Estimates, from a fitted model

Columns: ML-estimated total thermal conductivity [W/(m K)]; ML-estimated Debye temperature [K]; ML-estimated volume per atom [Å^3]; ML-estimated volume modulus [GPa]
In2Se0.04Te2.96: 0.81 157 35.4 24
PdNa2S2: 2.10 266 20.0 41
Ca2S4Ti: 1.58 329 23.8 48
MgSeO4 [Pnma]: 4.41 476 12.16 62
LiS3Ta: 1.53 280 18.90 50
CuCo0.8Sn1.2S4: 1.60 309 18.81 76
La2S4Zn: 1.38 282 23.2 64
GePrRbTe4: 0.61 138 36.5 18
Al0.17In0.83P: 11.4 321 24.5 73
InSe5SmSr2: 0.75 218 27.9 46
N4O9SnSr: 1.51 285 13.74 33
Ba3PtS5: 1.06 223 26.7 49
RuSe1.98S0.02 [Pa-3, cubic]: 10.1 403 17.32 160
AsNiTb [F-43m, cubic]: 5.8 312 18.36 100
K5O4Tl: 1.80 246 20.6 37
Ga0.78Al0.22P: 29.6 452 20.3 90
Fe0.4Ho0.6Br3: 1.01 144 31.2 16
CsHoSe2: 1.64 204 31.8 40
RbBi3Te5: 0.76 148 36.1 28
Co10DyV2: 16.3 393 12.47 180
CdH2: 3.70 243 12.43 28
CuFe2Se2: 2.69 235 17.12 54
Nd0.03Sm0.97VO4: 7.1 405 14.05 120
B3Se10Sr4Y: 0.78 215 25.7 35
Al4BiO12Sc3: 3.50 641 10.20 200
F8LuNa2Y: 3.42 369 12.66 76
InS3Si [P-31m, trigonal]: 1.73 248 22.1 36
AgF4Sc: 1.50 329 13.01 80
Sc0.08Al0.92N: 13.7 889 10.73 190
MoO10Sb2Te2 [C2/c, monoclinic]: 1.53 288 14.42 46
Ca0.401Zn0.0041Sr0.336Ba0.259F2: 2.04 364 15.71 65
CdO4Tm2: 3.76 342 14.25 140